Machine-learning estimates, not calculations

TiC in Fm-3m, I migration by the vacancy mechanism, rock-salt, on C's site, paired with a vacancy of C by ML-estimated r2SCAN meta-GGA → migration barrier 4.61 eV
4H-carborundum, substitutional F on the C site next to substitutional Pd on the Si site by ML-predicted HSE06 hybrid DFT (remark: shallow levels aren't counted) → transition level ε(2+/1+) measured down from the CBM 2.47 eV
magnesia (MgO), substitutional Ca on the Mg site next to substitutional Na on the Mg site by ML-HSE06 hybrid DFT → complex binding energy (isolated defects minus complex) for neutral defects 0.24 eV
alpha-Al2O3 in R-3c, Ga on Al's site next to interstitial Co by surrogate HSE06 hybrid DFT → complex binding energy (isolated defects minus complex) for $\mathrm{Ga_{Al}}^{0}$ + $\mathrm{Co_{i}}^{1+}$ ⇌ ($\mathrm{Ga_{Al}}$–$\mathrm{Co_{i}}$)$^{1+}$ 0.1 eV
alpha-quartz silicon dioxide, substitutional Ca on the Si site next to substitutional Cu on the Si site by ML-predicted HSE06 hybrid DFT (remark: shallow levels aren't counted) → transition level ε(2-/3-) measured from the VBM 4.48 eV
zinc-blende CdTe in F-43m, interstitial Be next to interstitial H by ML-predicted HSE06 hybrid DFT (remark: shallow levels aren't counted) → transition level ε(3+/1+) measured down from the CBM 1.2 eV
hexagonal lanthanum(III) oxide in #164, $\mathrm{V_{La}}$-mediated $\mathrm{P_{La}}$ diffusion, singly negative by ML-r2SCAN meta-GGA → migration barrier 2.48 eV
rutile titania in #136, substitutional In on the Ti site next to Co at an interstitial site by surrogate HSE06 hybrid DFT (remark: shallow levels aren't counted) → transition level ε(0/1-) measured from the VBM 3.08 eV
zinc(II) oxide (ZnO), $\mathrm{V_{O}}$-mediated $\mathrm{N_{O}}$ diffusion, triply positive by estimated r2SCAN meta-GGA → migration barrier 1.41 eV
rutile GeO2 in P42/mnm, Sn on Ge's site next to a vacancy of Ge by ML-predicted HSE06 hybrid DFT (remark: shallow levels aren't counted) → transition level ε(2+/1+) measured from the VBM 0.06 eV
rhombohedral LaAlO3 in R-3c, W on Al's site next to a vacancy of Al by ML-HSE06 hybrid DFT (remark: shallow levels aren't counted) → transition level ε(3+/0) measured from the VBM 0.63 eV
m-hafnium dioxide, substitutional N on the O site next to substitutional N on the O site by ML-estimated HSE06 hybrid DFT (remark: shallow levels aren't counted) → transition level ε(4+/3+) measured down from the CBM 4.41 eV
gallium(III) arsenide (GaAs), substitutional W on the Ga site next to an As vacancy by estimated HSE06 hybrid DFT → complex binding energy (isolated defects minus complex) for Fermi level in the middle of the gap 1.25 eV
cassiterite (stannic oxide), substitutional Cl on the O site next to substitutional Ta on the Sn site by ML-HSE06 hybrid DFT → complex binding energy (isolated defects minus complex) for neutral defects -0.48 eV
ordered Hf$_{0.5}$Zr$_{0.5}$O$_{2}$ in #7, substitutional F on the O site next to substitutional S on the O site, compositionally ordered alloy by surrogate HSE06 hybrid DFT → complex binding energy (isolated defects minus complex) for neutral defects 0.25 eV
elemental silicon (Si), substitutional Bi impurity next to a substitutional W impurity by ML-estimated HSE06 hybrid DFT → complex binding energy (isolated defects minus complex) for neutral defects 0.69 eV